Estimated by a model fitted to DFT

{"compound": "orthorhombic NiSi(001)/cubic LuRh2(100)", "method": "ML-r2SCAN+rVV10", "interface separation energy [J m⁻²]": 4.3}
{"compound": "cubic SrHg(100)/cubic Na2S(111)", "method": "ML-r2SCAN+rVV10", "remark": "this method failed a lab check: work of separation", "interface separation energy [J m⁻²]": 0.5}
{"compound": "Fd-3m C(110) on Fm-3m LiCl(100)", "method": "ML-r2SCAN+rVV10", "interface separation energy [J m⁻²]": 0.3}
{"compound": "Fm-3m PbS(100) on F-43m CdSe(100)", "method": "ML-r2SCAN+rVV10", "interface separation energy [J m⁻²]": 0.6}